Rough figures, taken from calculations and perturbed at random.

With exchange and correlation described by approximate r²SCAN, the metastable double acceptor level (1-/2-) above E$_{v}$ for a Si–F defect pair ($\mathrm{Si_{Hf}}$–$\mathrm{F_{i}}$) in monoclinic hafnium(IV) oxide (P2$_{1}$/c) (remark: Si_Hf–F_i can rearrange into a lower defect) is 4.24 eV.
The approximate r²SCAN+rVV10 with HSE06 band edges value of the E$_{v}$(Cu$_{2}$WS$_{4}$) - E$_{v}$(ZrSe$_{3}$) for ZrSe3 on Cu2WS4 (remark: this method failed a lab check: barrier for holes) is about -0.68 eV.
For interstitial Na at the Ge/Si(110) interface (1.59×10¹⁴ per cm²), the approximate r²SCAN interface segregation energy E$_{seg}$ with respect to bulk Ge is 0.04 eV.
What does approximate HSE give for the acceptor level (0/1-) above E$_{v}$ of a Sc–O defect pair ($\mathrm{Sc_{Si}}$–$\mathrm{O_{i}}$) in 4H-carborundum (P6$_{3}$mc)? 1.38 eV.
For vacancy-mediated Ru diffusion on the Rh sublattice in cubic elemental rhodium (Fm$\bar{3}$m, fcc), the approximate r²SCAN vacancy–solute binding energy (positive values indicate attraction) is about -0.04 eV.
The dopant segregation energy referenced to the bulk obtained with approximate r²SCAN (VASP, relaxed) for the in-film Se-on-Si substitution with 6 Ti and 1 Si neighbours at the a-Ti$_{0.50}$Si$_{0.50}$-on-Si contact (site 3, wide sample 8) is -2.88 eV.
Entry for Si(100) covered by Ni$_{2}$Si, with interfacial Se (remark: this method failed its lab check): approximate r²SCAN with HSE06 band edges p-type barrier height = 0.78 eV.
Based on approximate r²SCAN, the barrier to long-range migration in three dimensions for migration of the B interstitial in cubic carborundum (F$\bar{4}$3m, 3C, triply positive) is estimated at 3.00 eV.
